A gallium monovacancy (VGa) in Ga₂NP in P4̄m2 (growth conditions giving the lowest defect formation energy) was studied in ML-r2SCAN with HSE06 band edges (remark: further charges may be stable), where its formation energy ΔE_f with the Fermi level at the center of the bandgap equals 4.4 eV.

Within ML-r2SCAN with HSE06 band edges, a substitutional nitrogen impurity at the oxygen site (NO) in monocalcium aluminate in P2₁/m (growth conditions giving the lowest defect formation energy) (remark: further charges may be stable) is found to have a formation energy ΔE_f with the Fermi level at the center of the bandgap of 1.6 eV.

Within ML-r2SCAN with HSE06 band edges, a substitutional arsenic impurity at the oxygen site (AsO) in AgNb₃O₈ in P4₂/mnm (growth conditions giving the lowest defect formation energy) (remark: further charges may be stable) is found to have a formation energy ΔE_f with the Fermi level at the center of the bandgap of 5.2 eV.

Within ML-r2SCAN with HSE06 band edges, a substitutional chlorine impurity at the oxygen site (ClO) in BTaO₄ in C2/m (growth conditions giving the lowest defect formation energy) (remark: further charges may be stable) is found to have a formation energy ΔE_f with the Fermi level at the center of the bandgap of 0.8 eV.

Within ML-r2SCAN+rVV10 with HSE06 band edges, a silicon-on-lithium antisite defect (SiLi) in Li₂CdSiTe₄ in I4̄2m (growth conditions giving the lowest defect formation energy) (remark: further charges may be stable) is found to have a formation energy ΔE_f with the Fermi level at the center of the bandgap of 1.6 eV.

Within an ML model of the study of a defect (r2SCAN, against HSE06's band edges), an interstitial hydrogen atom (Hᵢ) in Ga₃B₉As₄P₈ in P3₁21 (remark: further charges may be stable) is found to have a mid-gap defect formation energy in the most favourable chemical-potential limit of 2.2 eV.

O vacancy in Ba2V2O7 in P42/m (in the growth that favours it most) was studied in ML-r2SCAN with HSE06 band edges (remark: further charges may be stable), where its formation energy ΔE_f with the Fermi level at the center of the bandgap equals -0.2 eV.

Within ML-r2SCAN+rVV10 with HSE06 band edges, a substitutional magnesium impurity at the neptunium site (MgNp) in Li₂Pb₃NpS₆ in C2/m (growth conditions giving the lowest defect formation energy) (remark: further charges may be stable) is found to have a formation energy ΔE_f with the Fermi level at the center of the bandgap of 0.3 eV.

Within ML-r2SCAN with HSE06 band edges, a substitutional iron impurity at the copper site (FeCu) in Sr₂CuGaO₃S in P4/nmm (growth conditions giving the lowest defect formation energy) (remark: further charges may be stable) is found to have a formation energy ΔE_f with the Fermi level at the center of the bandgap of 1.8 eV.

Within ML-r2SCAN+rVV10 with HSE06 band edges, an interstitial nitrogen atom (Nᵢ) in BaYAgTe₃ in Cmcm (growth conditions giving the lowest defect formation energy) (remark: further charges may be stable) is found to have a formation energy ΔE_f with the Fermi level at the center of the bandgap of 3.1 eV.

Within ML-r2SCAN+rVV10 with HSE06 band edges, an interstitial chlorine atom (Clᵢ) in RhGeTe₃ in R3̄ (growth conditions giving the lowest defect formation energy) (remark: further charges may be stable) is found to have a formation energy ΔE_f with the Fermi level at the center of the bandgap of 1.8 eV.

Within ML-r2SCAN with HSE06 band edges, Se on As's site in ZnAs2 in P21/c (in the growth that favours it most) (remark: further charges may be stable) is found to have a formation energy ΔE_f with the Fermi level at the center of the bandgap of 1.4 eV.

Interstitial C in Al4ZrCN4 in R3m (in the growth that favours it most) was studied in ML-r2SCAN with HSE06 band edges (remark: further charges may be stable), where its formation energy ΔE_f with the Fermi level at the center of the bandgap equals 4.0 eV.

Ga on Ba's site in BaGa2Si3O10 in P21/m (in the growth that favours it most) was studied in ML-r2SCAN with HSE06 band edges (remark: further charges may be stable), where its formation energy ΔE_f with the Fermi level at the center of the bandgap equals 2.3 eV.

Within an ML model of the study of a defect (r2SCAN, against HSE06's band edges), an interstitial hydrogen atom (Hᵢ) in Li₂ZnSiSe₄ in P4̄2₁m (remark: further charges may be stable) is found to have a mid-gap defect formation energy in the most favourable chemical-potential limit of 1.8 eV.

An aluminum interstitial (Alᵢ) in CuAlSeS in Pmm2 (growth conditions giving the lowest defect formation energy) was studied in ML-r2SCAN+rVV10 with HSE06 band edges (remark: further charges may be stable), where its formation energy ΔE_f with the Fermi level at the center of the bandgap equals 4.4 eV.

Within ML-r2SCAN+rVV10 with HSE06 band edges, Cs vacancy in CsBeNbSe4 in I-4 (in the growth that favours it most) (remark: further charges may be stable) is found to have a formation energy ΔE_f with the Fermi level at the center of the bandgap of 0.7 eV.

Interstitial H in HfO2 in P21/c was studied in an ML model of the study of a defect (r2SCAN, against HSE06's band edges) (remark: further charges may be stable), where its mid-gap defect formation energy in the most favourable chemical-potential limit equals 1.1 eV.

Within ML-r2SCAN with HSE06 band edges, a substitutional tin impurity at the bismuth site (Sn_Bi) in orthorhombic bismuth orthovanadate (growth conditions giving the lowest defect formation energy) (remark: further charges may be stable) is found to have a formation energy ΔE_f with the Fermi level at the center of the bandgap of 1.0 eV.

Interstitial Ga in GaO in Imm2 was studied in an ML model of the study of a defect (r2SCAN, against HSE06's band edges) (remark: further charges may be stable), where its mid-gap defect formation energy in the most favourable chemical-potential limit equals 1.6 eV.

Within ML-r2SCAN with HSE06 band edges, an oxygen monovacancy (VO) in YAl₃(ScO₃)₄ in R32 (growth conditions giving the lowest defect formation energy) (remark: further charges may be stable) is found to have a formation energy ΔE_f with the Fermi level at the center of the bandgap of -0.3 eV.

An interstitial lithium atom (Liᵢ) in KGeTaO₅ in P2₁/c was studied in an ML model of the study of a defect (r2SCAN, against HSE06's band edges) (remark: further charges may be stable), where its mid-gap defect formation energy in the most favourable chemical-potential limit equals -0.4 eV.

As on Se's site in Ga6Sb5Se6 in P2 (in the growth that favours it most) was studied in ML-r2SCAN with HSE06 band edges (remark: further charges may be stable), where its formation energy ΔE_f with the Fermi level at the center of the bandgap equals 0.4 eV.

A substitutional ruthenium impurity at the selenium site (RuSe) in zirconium triselenide in P2₁/m (growth conditions giving the lowest defect formation energy) was studied in ML-r2SCAN+rVV10 with HSE06 band edges (remark: further charges may be stable), where its formation energy ΔE_f with the Fermi level at the center of the bandgap equals 2.7 eV.

Interstitial H in Ga5As3S3 in Pmm2 was studied in an ML model of the study of a defect (r2SCAN+rVV10, against HSE06's band edges) (remark: further charges may be stable), where its mid-gap defect formation energy in the most favourable chemical-potential limit equals 0.9 eV.

Within ML-r2SCAN with HSE06 band edges, a substitutional boron impurity at the germanium site (BGe) in germanium oxide in P3₁21 (growth conditions giving the lowest defect formation energy) (remark: further charges may be stable) is found to have a formation energy ΔE_f with the Fermi level at the center of the bandgap of 1.5 eV.

An oxygen monovacancy (VO) in Ba₂U₂O₇ in Fd3̄m (growth conditions giving the lowest defect formation energy) was studied in ML-r2SCAN with HSE06 band edges (remark: further charges may be stable), where its formation energy ΔE_f with the Fermi level at the center of the bandgap equals 0.5 eV.

Ho on Cd's site in Cd3(BO3)2 in Pnnm (in the growth that favours it most) was studied in ML-r2SCAN with HSE06 band edges (remark: further charges may be stable), where its formation energy ΔE_f with the Fermi level at the center of the bandgap equals -0.6 eV.

A substitutional cobalt impurity at the tin site (CoSn) in MgCaSn₂As₄ in I4̄ (growth conditions giving the lowest defect formation energy) was studied in ML-r2SCAN+rVV10 with HSE06 band edges (remark: further charges may be stable), where its formation energy ΔE_f with the Fermi level at the center of the bandgap equals 2.4 eV.

Interstitial Fe in Cu2ZnSnS4 in I-4 (in the growth that favours it most) was studied in ML-r2SCAN with HSE06 band edges (remark: further charges may be stable), where its formation energy ΔE_f with the Fermi level at the center of the bandgap equals 2.2 eV.

Within ML-r2SCAN+rVV10 with HSE06 band edges, a substitutional vanadium impurity at the silicon site in Y₃SiTe₆ in C2/m (growth conditions giving the lowest defect formation energy) (remark: further charges may be stable) is found to have a formation energy ΔE_f with the Fermi level at the center of the bandgap of 1.0 eV.